# Output of a DFT surrogate for real and hypothetical materials

* Al3PaTe4 in P-43m, no. 215: ML-r2SCAN visible light transmittance of a 10 nm film 58 %
* Sc5Ag2Sb in I4/mcm: ML-r2SCAN visible light transmittance of a 10 nm film 42 %
* Dy7Nb7Fe3Co in P1, no. 1: ML-r2SCAN visible light transmittance of a 10 nm film 18 %
* Sn5LaSe6 in C2/m, no. 12: ML-r2SCAN visible light transmittance of a 10 nm film 16 %
* Ho4AuAl5 in C2/m, no. 12: ML-r2SCAN visible light transmittance of a 10 nm film 28 %
* Y2Hf3GaSi4 in R3, no. 146: ML-r2SCAN visible light transmittance of a 10 nm film 24 %
* Al8Cr3 in C2/m, no. 12: ML-r2SCAN visible light transmittance of a 10 nm film 14 %
* SrRh2As2 in P21/c, no. 14: ML-r2SCAN visible light transmittance of a 10 nm film 30 %
* LaH2 in Fm-3m: ML-r2SCAN visible light transmittance of a 10 nm film 60 %
* BaAlNiAs2Ru in I-4m2, no. 119: ML-r2SCAN visible light transmittance of a 10 nm film 36 %
* CrZnCuAl in P63mc, no. 186: ML-r2SCAN visible light transmittance of a 10 nm film 22 %
* La3Ni3B7 in Amm2, no. 38: ML-r2SCAN visible light transmittance of a 10 nm film 26 %
* Zr2MgP in R-3m, no. 166: ML-r2SCAN visible light transmittance of a 10 nm film 26 %
* Ca3ThZn4Pd8Rh4 in Cm: ML-r2SCAN visible light transmittance of a 10 nm film 25 %
* Hf2NbPt9 in P4/mmm, no. 123: ML-r2SCAN visible light transmittance of a 10 nm film 12 %
* Rb4Hg4BiSb3As4 in P4/mmm, no. 123: ML-r2SCAN+rVV10 visible light transmittance of a 10 nm film 33 %
* SrMg11Au in I4cm: ML-r2SCAN visible light transmittance of a 10 nm film 25 %
* Mg2ZrTi2Fe3Ni in P-62m: ML-r2SCAN visible light transmittance of a 10 nm film 21 %
* SrPd5Si2 in Amm2, no. 38: ML-r2SCAN visible light transmittance of a 10 nm film 28 %
* Ca3Cu2Ga2Si4 in Immm, no. 71: ML-r2SCAN visible light transmittance of a 10 nm film 27 %
* ZrAuRh in I4mm, no. 107: ML-r2SCAN visible light transmittance of a 10 nm film 28 %
* CaRhIrSn2 in I-4m2, no. 119: ML-r2SCAN visible light transmittance of a 10 nm film 32 %
* Nb4BTe5 in I-42m, no. 121: ML-r2SCAN visible light transmittance of a 10 nm film 29 %
* Sr4ZnN in C2/m, no. 12: ML-r2SCAN+rVV10 visible light transmittance of a 10 nm film 61 %